Within ML-r²SCAN, GaSn3Sr4 (P4/mmm, #123) is found to have a plasma frequency of 4.19 eV.
In2NTi2 (R-3m, #166) was studied in ML-r²SCAN, where its plasma energy in r2SCAN equals 4.09 eV.
In5Ir2Sr4Ta5 (R3, #146) was studied in ML-r²SCAN, where its plasma frequency equals 1.72 eV.
Within ML-r²SCAN, CCrFeGa (P-3m1, #164) is found to have a plasma frequency of 2.16 eV.
CuGa15Mg6Pd5Pt3 (P1, #1) was studied in ML-r²SCAN, where its plasma frequency equals 4.41 eV.
O8RaRh4 (R-3m, #166) was studied in ML-r²SCAN, where its plasma energy in r2SCAN equals 1.02 eV.
Within ML-r²SCAN, PdSn7Sr2 (P-4m2, #115) is found to have a plasma frequency of 4.32 eV.
Within ML-r²SCAN, from the Fermi surface, Ag2BiPd2 (C2/m, #12) is found to have a mean plasma frequency of 5.40 eV.
Within ML-r²SCAN, AlCo5Pt5 (Pmc21) is found to have a plasma frequency of 4.21 eV.
CrGaO8Pt2 (P1, #1) was studied in ML-r²SCAN, where its plasma frequency equals 0.81 eV.
Al9Au4Mn2Ni30Y5 (P1, #1) was studied in ML-r²SCAN, where its plasma frequency equals 2.28 eV.
Within ML-r²SCAN, CuMoRu2 (Cmcm, #63) is found to have a plasma frequency of 4.14 eV.
B12Na2Y7 (P-3m1, #164) was studied in ML-r²SCAN, where its plasma frequency equals 2.84 eV.
Within ML-r²SCAN, CaCu2Sn2 (P4/nmm, #129) is found to have a plasma frequency of 5.67 eV.
Au4Fe2Ga2Sc3 (P-3m1, #164) was studied in ML-r²SCAN, where its plasma frequency equals 2.70 eV.
Au3Ba4Ru (Pm, #6) was studied in ML-r²SCAN, where its plasma frequency equals 2.10 eV.
PdSiTe (P2_13, #198) was studied in ML-r²SCAN, where its plasma frequency equals 1.43 eV.
Within ML-r²SCAN, BGa2SiTa (P-3m1, #164) is found to have a plasma frequency of 4.51 eV.
Within ML-r²SCAN, FeGe2Pt2Y (P-3m1, #164) is found to have a plasma frequency of 3.34 eV.
Within ML-r²SCAN, Cd2InSr (Amm2, #38) is found to have a plasma frequency of 4.15 eV.
Within ML-r²SCAN+rVV10, from the Fermi surface, Bi2Ge2Hf9P2 (Pnnm, #58) is found to have a mean plasma frequency of 2.25 eV.
Sn5PdAg4 (P4/mmm) was studied in ML-r²SCAN, where its plasma frequency equals 6.94 eV.
Within ML-r²SCAN, Mg3ScCu2Pd2Pt5 (R-3m) is found to have a plasma frequency of 4.28 eV.
AlTb2Te (I4_1/a, #88) was studied in ML-r²SCAN, where its plasma frequency equals 2.22 eV.
Within ML-r²SCAN, Al2MgYZn4 (P-1, #2) is found to have a plasma frequency of 4.65 eV.
Within ML-r²SCAN, AgCo9Ge17Nd6Y (P2_1/m, #11) is found to have a plasma frequency of 2.48 eV.
Within ML-r²SCAN, AuNi6Sn27SrTe3 (R-3m, #166) is found to have a plasma frequency of 2.92 eV.
Within ML-r²SCAN, CsBa4In2Te10Au6 (R-3m) is found to have a plasma frequency of 1.40 eV.
Al2BaGa2Lu (P-3m1, #164) was studied in ML-r²SCAN, where its plasma frequency equals 3.73 eV.
Within ML-r²SCAN, Cs3Ge12Sb8Sc9 (Cmcm, #63) is found to have a plasma frequency of 2.78 eV.
Within ML-r²SCAN, from the Fermi surface, Lu2TcGa3 (P63/mmc) is found to have a mean plasma frequency of 2.61 eV.
HfScSn (P6_3/mmc, #194) was studied in ML-r²SCAN, where its plasma frequency equals 3.34 eV.